Surrogate-model predictions

{"compound": "AlInP2(112) [zincblende (110)]/NaLuS2(10-14) stack", "method": "ML-predicted r2SCAN+rVV10", "work of separation [J/m²]": 0.7}
{"compound": "Mo(100)/Sn(101) stack", "method": "ML-predicted r2SCAN+rVV10", "work of separation [J/m²]": 3.8}
{"compound": "LiPb(11-20)/PbF2(111) stack", "method": "ML-predicted r2SCAN+rVV10", "remark": "this method failed a lab check: work of separation", "work of separation [J/m²]": 0.8}
{"compound": "W5Si3(100)/PdGa(100) stack", "method": "ML-predicted r2SCAN+rVV10", "work of separation [J/m²]": 2.8}